Estimated by a model fitted to DFT

C incorporated on the Hf sublattice adjacent to Si incorporated on the Hf sublattice in m-hafnium dioxide was studied in ML-HSE (remark: shallow levels aren't counted), where its (-3/-2) defect level below the bottom of the conduction band equals 0.8 eV.